According to ML-r²SCAN+D3, glassy Ga35Ge17As34Te14 (remark: a learned potential made the glass) has a formation energy per atom of -0.19 eV atom⁻¹. At the ML-r²SCAN+rVV10 with HSE06 band edges level, R-3m Ba3P2O8 (0001)/P3121 GeO2 (10-10) shows a valence band lineup (Ba3P2O8 measured from GeO2) of 1.65 eV. According to ML-r²SCAN, the (01-12) face of NbFe13SiC3 (P-3m1) has a work function φ of 4.33 eV. At the ML-r²SCAN+rVV10 level, monolayer Bi2Se3/Td-MoTe2 shows a W_ad (unrelaxed) of 0.26 J/m2.